Machine-learning estimates, not calculations

formula & case & method & remark & transition level above valence band (-1/-3) [eV] \\
\hline
monoclinic hafnium oxide & Lu on the Hf site complexed with interstitial O & surrogate HSE & shallow levels aren't counted & 2.7 \\